These calculated values have been blurred a little, so none is exact.

For a system consisting of molybdenum disulfide (0001) (P63/mmc) grown on chromia(0001) (R-3c), the approximate r²SCAN+rVV10 W_sep is 0.57 J/m2.
If you need the W_sep for Mo3B2(100) (P4/mbm) grown on AgCu2PS4(110) (Pmn21) (remark: this method failed a lab check: work of separation), approximate r²SCAN+rVV10 gives about 3.12 J/m2.
If you need the W_sep for I-42m Zr3GeO8(101) on P63mc BeO(11-20), approximate r²SCAN+rVV10 gives about 1.74 J/m2.
The approximate r²SCAN+rVV10 W_sep for C2/m Ni3Sn4(20-1) on Fm-3m Ac(111) is about 2.0 J/m2.
With exchange and correlation described by approximate r²SCAN+rVV10, the W_sep for TiAl(101) on Zr-ended SrZrO3(101) (orthorhombic perovskite structure) (remark: this method failed a lab check: a work of adhesion's change between two substrates) is about 1.61 J/m2.
Q: What is the approximate r²SCAN+rVV10 W_sep for BaAu2O4(110) (I41/a) grown on strontium metaantimonate (11-20) (P-31m)? A: 0.4 J/m2.
Here the W_sep for yttrium monoselenide (100) (Fm-3m) grown on strontium orthovanadate (0001) (R-3m) (remark: this method failed a lab check: work of separation) is given by approximate r²SCAN+rVV10 as 1.02 J/m2.
For Pnma LaRhO3(001) on F-43m AlAs(110), the W_sep at the approximate r²SCAN+rVV10 level of theory is about 2.29 J/m2.
For reference, the approximate r²SCAN+rVV10 W_sep for Co2FeAl(110) (Fm-3m) grown on lead zirconate (001) (Pbam) (remark: this method failed a lab check: work of separation) is 1.30 J/m2.
Modelling I4/mmm MoSi2(101) on R-3m CaCN2(01-12) (remark: this method failed a lab check: work of separation) with approximate r²SCAN+rVV10, one finds that the W_sep is 1.39 J/m2.
The approximate r²SCAN+rVV10 number for the W_sep of the molybdenum disilicide-type tungsten disilicide (110)/copper(001) interface is 3.7 J/m2.
